Estimates from a network trained on simulations for possibly hypothetical materials (not first-principles results)

ML-HSE06 run on amorphous As12Ge16S72 (remark: a learned potential made the glass) finished: predicted band gap Eg excluding band-tail states = 3.07 eV
ML-r²SCAN with HSE06's shift run on amorphous La33Ca30Si23Y14 oxide (remark: a learned potential made the glass; this method failed a lab check) finished: predicted Tauc optical gap = 5.53 eV